As8IrPt7Sr8 in Pnma, orthorhombic, As/Pt site exchange, charge: 0 | ML-r2SCAN+rVV10 | energy to exchange two nearby atoms 1.2 eV
AlTlInAs3 in P-1, Tl and In on each other's sites, charge: 0 | ML-r2SCAN+rVV10 | energy to exchange two nearby atoms 0.1 eV